| Crystal | Symmetry | Theory | Pugh's ratio B/G |
|---|---|---|---|
| LaSnZnFeTe6 | Pc | ML-r²SCAN+U | 2.2 |